Formula  Space group  Functional  Remark  Result
MgPt4Si3Y2  Pa-3, No. 205  ML-r2SCAN meta-GGA  -  formation energy from the elements -1.1 eV/atom
Ga6IrAg5  Immm  ML-r2SCAN meta-GGA  -  plasma energy ħω_p 5.7 eV
Rb3GeF7  P4/mbm  ML-HSE06 hybrid DFT  -  predicted VBM–CBM gap 6.9 eV
Cs5Li4Al2Bi4As  Cm  ML-r²SCAN+rVV10  -  direction-averaged coefficient of linear thermal expansion (CLTE) at room temperature 25 ×10⁻⁶ K⁻¹
CeFe2Sm2(11-1) slab  C2/c, No. 15  ML-r2SCAN meta-GGA  -  electron work function 2.8 eV
interface of Zn0.5Mg0.5S0.625Se0.375 with Al0.5625Ga0.4375As, strained to In0.375Al0.625As (001)  -  ML-HSE06 + SOC  this method failed a lab check  VBO (first layer relative to the second layer) -1.4 eV
Al0.1875Ga0.8125N/In0.1875Al0.1875Ga0.625N on GaN(0001)  -  ML-HSE06 + SOC  this method failed a lab check  CBO (second layer relative to the first layer) -0.5 eV
As4Cl8N4  P4_2/n, No. 86  ML-r²SCAN+rVV10  -  predicted VBM–CBM gap 3.4 eV